Machine-learning estimates for possibly hypothetical materials.

With ML-r2SCAN meta-GGA, we obtain for hexagonal Bi$_2$NiTa$_6$ in P-62m, No. 189 an imaginary part of the interband dielectric function at 2 eV of 23.5.

With ML-r2SCAN meta-GGA, we obtain for Rb2Zn3S4 in Ibam a Young's modulus E of 47.9 GPa.

Calculations on orthorhombic GeLi$_2$O$_4$Zn in Pna2$_1$, No. 33 (at 300 kelvin) with ML-r2SCAN+U yield a frequency at 90% cumulative lattice thermal conductivity of 130 cm-1.

With ML-r2SCAN+rVV10, we obtain for monoclinic Br$_4$ClInNpS in Cc, No. 9 a predicted smallest direct gap including spin–orbit coupling (SOC) of 1.24 eV.

With ML-r2SCAN meta-GGA, we obtain for tetragonal In$_2$S$_4$Te in I4/m, No. 87 (at 300 kelvin) a Wigner coherence term as a percentage of total κ$_L$ of 2.7.

With ML-r2SCAN meta-GGA, we obtain for hexagonal CuNi$_2$Pd$_9$ in P6$_3$mc, No. 186 a reflectivity (650 nm) of 71.1 %.

With ML-r2SCAN+rVV10 with HSE06 band edges, we obtain for the point defect $\mathrm{Nb_{W}}$ in hexagonal Te$_2$W in P6$_3$/mmc, No. 194 (Δμ at the growth limit of lowest defect ΔH$_f$) (remark: further charges may be stable) a ΔE$_f$(q = -1) with the Fermi energy at the VBM of 0.51 eV.

Calculations on Hf2TaW3 in P-3m1 with ML-r2SCAN meta-GGA yield a total density of states (TDOS) at E$_F$ of 1.06 per eV per atom.

With ML-r2SCAN+rVV10 with HSE06 band edges, we obtain for Ag$_3$PS$_4$ (100) with an Al (100) overlayer, fit 2 (remark: this method failed a lab check) a p-type Schottky barrier height of 1.32 eV.

With ML-r2SCAN meta-GGA, we obtain for trigonal Bi$_3$Pd$_2$ in P-3m1, No. 164 an imaginary part of the interband dielectric function at 0.75 eV of 62.

Calculations on trigonal Cr$_8$InTa$_3$ in P3m1, No. 156 with ML-r2SCAN meta-GGA yield an average interband ε₂ between 800 and 2500 nm of 53.2.

Calculations on orthorhombic La$_3$PS$_2$ in Immm, No. 71 with ML-r2SCAN+rVV10 yield a net spin moment of 0.000 Bohr magnetons per atom.

Calculations on Sr3Ho4O9 in R32 with ML-r2SCAN meta-GGA yield a maximum thickness-shear electromechanical coupling coefficient k² of 0.3 %.

Calculations on the neutral point defect $\mathrm{v_{Nb}}$ in orthorhombic NbPtZn$_2$ in Pnma, No. 62 with ML-r2SCAN meta-GGA yield a ΔM$_{tot}$ per vacancy of 0.001 μB.

With ML-r2SCAN meta-GGA, we obtain for La15Y4Si in P4/mmm a crystal binding energy relative to isolated atoms of 4.06 eV per atom.

With ML-r2SCAN+U, we obtain for Mg9MnO10 in Cmmm a separation between the lowest conduction band and the next one of the same spin of 1.30 eV.

Calculations on trigonal Ag$_{14}$CoHf$_3$Y$_6$Zn$_{36}$ in P3m1, No. 156 with ML-r2SCAN meta-GGA yield a reflectivity (550 nm) of 60.8 %.

Calculations on trigonal Cr$_2$O$_6$Sc in P-31m, No. 162 with ML-r2SCAN meta-GGA yield a net spin moment of 0.371 Bohr magnetons per atom.

Calculations on Fe15Pd4Rh15 in Pbam with ML-r2SCAN meta-GGA yield a sound velocity v$_T$ (shear mode) of 2.83 km/s.

Calculations on Y6CrTe5 in C2/m with ML-r2SCAN+rVV10 yield a ρλ along the most favorable axis of 43.9 ×10⁻¹⁶ Ω m².

Calculations on V2WCr3 in Cmmm with ML-r2SCAN meta-GGA yield a Young's modulus E of 200 GPa.

With ML-r2SCAN meta-GGA, we obtain for Ni2GaSn in Pmmm a max. atomic moment of 0.217 μB.

With ML-r2SCAN+rVV10 with HSE06 band edges, we obtain for ZnSe (110) with a LuIr$_2$ (110) overlayer (remark: this method failed a lab check) a p-type Schottky barrier height of 1.57 eV.

Calculations on orthorhombic Ag$_3$Cu$_2$Pd$_3$ in Immm, No. 71 with ML-r2SCAN meta-GGA yield a product of electrical resistivity ρ and carrier mean free path λ of 13.2 ×10⁻¹⁶ Ω m².